These calculated values have been blurred a little, so none is exact.

The ΔE relative to the closest pair (lowest found, q = 0, d = 4.5 Å) for the fluorine–yttrium complex (F$_{O}$–Y$_{Zr}$) in monoclinic HfZrO$_4$ (Pc, #7, atomically ordered alloy), according to approximate r²SCAN, is about 0.27 eV.
Entry for the gallium–nitrogen complex (Ga$_{Hf}$–N$_{O}$) in monoclinic HfZrO$_4$ (Pc, #7, atomically ordered alloy): approximate r²SCAN ΔE relative to the closest pair (lowest found, q = -2, d = 4.2 Å) = 0.19 eV.
Entry for the magnesium–yttrium complex (Mg$_{Zr}$–Y$_{Zr}$) in m-ZrO$_2$: approximate r²SCAN ΔE relative to the closest pair (lowest found, q = -3, d = 4.56 Å) = about 0.09 eV.
If approximate r²SCAN is used for the fluorine–indium complex (F$_{O}$–In$_{Hf}$) in baddeleyite-type HfO$_2$, the resulting ΔE relative to the closest pair (lowest found, q = 0, d = 4.77 Å) is 0.26 eV.
The table lists the approximate r²SCAN ΔE relative to the closest pair (lowest found, q = -1, d = 3.84 Å) for C on O's site next to Ta on Hf's site in monoclinic HfO2 (P21/c) as 0.8 eV.
In approximate r²SCAN, the ΔE relative to the closest pair (lowest found, q = +2, d = 4.71 Å) associated with the oxygen–silicon complex (O$_{As}$–Si$_{Al}$) in AlAs is about -0.85 eV.
System: the arsenic–phosphorus complex (As$_{C}$–P$_{C}$) in diamond (C); functional: approximate r²SCAN; ΔE relative to the closest pair (lowest found, q = +2, d = 2.95 Å): about -2.2 eV.
For the carbon–phosphorus complex (C$_{N}$–P$_{Si}$) in orthorhombic Si$_2$N$_2$O (Cmc2$_1$, #36), the ΔE relative to the closest pair (lowest found, q = 0, d = 3.89 Å) expected from approximate r²SCAN is about 0.93 eV.
The value we adopt for the approximate r²SCAN ΔE relative to the closest pair (lowest found, q = +1, d = 4.37 Å) of the titanium–yttrium complex (Ti$_{Al}$–Y$_{Al}$) in AlN is 0.09 eV.
Within the approximate r²SCAN approximation, the ΔE relative to the closest pair (lowest found, q = -1, d = 3.62 Å) for Be on Si's site next to N on C's site in 4H-SiC (P63mc) takes the value about 0.87 eV.
Here the ΔE relative to the closest pair (lowest found, q = +2, d = 4.52 Å) for Bi on Si's site next to P on Si's site in diamond cubic Si (Fd-3m) is given by approximate r²SCAN as about -0.5 eV.
With exchange and correlation described by approximate r²SCAN, the ΔE relative to the closest pair (lowest found, q = -2, d = 4.57 Å) for N on O's site next to N on O's site in cubic Y2O3 (Ia-3) is about 0.1 eV.
Property: ΔE relative to the closest pair (lowest found, q = +2, d = 4.55 Å); system: the fluorine–tin complex (F$_{O}$–Sn$_{In}$) in bixbyite In$_2$O$_3$; approximate r²SCAN value: -0.3 eV.
This section concerns the phosphorus–selenium complex (P$_{S}$–Se$_{S}$) in molybdenite (MoS$_2$) (P6$_3$/mmc, #194) (remark: P_S–Se_S(-1) has its parts in two layers), whose ΔE relative to the closest pair (lowest found, q = -1, d = 4.44 Å) in approximate r²SCAN is about 0.2 eV.
The approximate r²SCAN ΔE relative to the closest pair (lowest found, q = -1, d = 4.89 Å) for N on O's site next to Si on Hf's site in HfSiO4 (I41/amd) is 0.62 eV.
The table lists the approximate r²SCAN ΔE relative to the closest pair (lowest found, q = 0, d = 5.45 Å) for Ga on Si's site next to Sb on Si's site in diamond cubic Si (Fd-3m) as about 0.44 eV.
At the approximate r²SCAN level, the ΔE relative to the closest pair (lowest found, q = -1, d = 3.85 Å) for the carbon–indium complex (C$_{Si}$–In$_{Si}$) in Si is 0.82 eV.
